ML-r2SCAN predicts that cubic ErZr3Hg4 in Im-3m, No. 229 (remark: 4f levels left out) has a predicted band gap of 0.00 eV. an ML model of a dielectric-dependent hybrid + SOC predicts that the NaSbO3/LaSc0.25In0.75O3 heterojunction on Y0.5Bi0.5Ga0.25Lu0.75O3(001) (remark: this method failed a lab check) has a hole barrier from the first layer into the second of -0.68 eV. ML-r2SCAN gives orthorhombic Fe3Ir4Ga in Pmmm, No. 47 a plasma frequency of 3.49 eV. ML-HSE06 gives niobium on the hafnium site in hexagonal hafnium disulfide in P6_3/mmc, No. 194 (remark: further charges may be stable) a transition level above valence band (+1/0) of 0.97 eV.